Approximate values from a learned model for possibly hypothetical materials (not calculations):

ML-HSE06 on a learned potential's paths run on CaSeO4 [P2/c], oxygen vacancy (V_{O}) diffusion, ion charge: -2, path: the easiest finished: migration barrier = 0.75 eV
an ML model of a dielectric-dependent hybrid with spin–orbit coupling run on LaScO3/BaTiO3 heterostructure (substrate: KTaO3(001)) (remark: this method failed a lab check) finished: VBO (LaScO3 relative to BaTiO3) = -0.25 eV
ML-r2SCAN run on SrYSn6 [P4/mmm] finished: bulk modulus = 53 GPa
ML-r2SCAN run on Sc3Zr4Al [Immm] finished: bulk modulus = 78 GPa
ML-r²SCAN+U run on RbCo4O8 [I4/m] finished: predicted band gap = 0.52 eV
ML-r²SCAN+rVV10 with HSE06 band edges run on monolayer SnO on AuAl2(111) (remark: this method failed a lab check) finished: electron injection barrier = 1.62 eV
ML-r2SCAN run on CdZnMnSe3 [Imm2], (100)-oriented surface finished: surface energy = 0.42 J m-2
ML-r2SCAN run on Y4Zr2N5 [C2/m] finished: shear modulus = 114 GPa
ML-HSE06 run on Cu2GaAlTe4 [I-4], Mg on Cu's site (remark: further charges may be stable) finished: (+/0) level relative to the valence band maximum = 1.55 eV
ML-r2SCAN run on Sc2ZrRh3Si3 [Amm2] finished: ΔHf = -1.14 eV/atom
ML-r²SCAN+rVV10 run on amorphous Co59Zr22Si19 oxide (remark: a learned potential made the glass) finished: energy of formation from the elements = -2.53 eV/atom
ML-r2SCAN run on Sr2Al10AgRu5 [F-43m] finished: room-temperature resistivity = 65 μΩ cm
ML-r²SCAN+rVV10 with HSE06 band edges run on Ni(111) on Sr2TiO4(001) (K2NiF4 structure) finished: electron injection barrier = 0.77 eV
ML-r2SCAN run on PbB4 [Fd-3m], (110)-oriented surface finished: vacuum work function = 4.32 eV
ML-r2SCAN run on Co3Sn7Mo3Pd6Pt9 [P4mm] finished: ΔHf = -0.29 eV/atom
ML-r2SCAN run on MnSc2Se2Te2 [Imma], (011)-oriented surface finished: surface energy = 0.44 J m-2
ML-r2SCAN run on Cd4ZnO5 [I-4] finished: direction-averaged phonon thermal conductivity of the isotopically pure crystal at 300 K from the Boltzmann transport equation with r2SCAN = 7.8 W/m·K
ML-r²SCAN+rVV10 run on Hf21Ta7.4Si2.3Al1.6O67.6 glass (remark: a learned potential made the glass) finished: energy of formation from the elements = -3.47 eV/atom
ML-r2SCAN run on MgZr2BeBRu5 [R3m] finished: ΔHf = -0.40 eV/atom
ML-r²SCAN+rVV10 with HSE06 band edges run on Cu2GeTe3(010) (Imm2) on In4Sn3O12(001) (P-1) (remark: this method failed a lab check) finished: electron injection barrier = -0.26 eV
ML-r2SCAN run on LaRh(BO3)2 [R-3] finished: ΔHf = -2.52 eV/atom
ML-r²SCAN+rVV10 run on Co(10-10) (P63/mmc) on top of NbIr(101) (P4/mmm), fit 2 (remark: this method failed a lab check) finished: work of separation W_sep = 4.45 J m-2
ML-r2SCAN run on BaB2 [P4212] finished: shear modulus = 27.1 GPa
ML-r²SCAN with HSE06 band edges run on LuTaO4 [P2/c], Ta_{i} center (remark: further charges may be stable) finished: (0/-) level relative to the valence band maximum = 4.69 eV